Neural-network predictions (not simulated directly)

Sn$_{0.87}$Nb$_{0.13}$O$_{2.065}$ glass | ML-r2SCAN+rVV10 (remark: a learned potential made the glass) | Young's modulus E 121 GPa
Ge$_{0.4}$Sb$_{0.35}$Se$_{0.25}$ glass | ML-r2SCAN+rVV10 (remark: a learned potential made the glass) | E$_{form}$ 0.03 eV atom⁻¹